Q: What does ML-r²SCAN+rVV10 give for C4H8Br2N4Zn [P21/c]?
A: The elastic stiffness constant C11 is 23 GPa.

Task: estimate the ML-r²SCAN with HSE06 band edges result for Cu at the B position in indium borate [No. 167] (at the defect's most favorable μ limit) (remark: further charges may be stable).
Answer: defect formation energy ΔHD,q (q = -1, EF = EV) 4.8 eV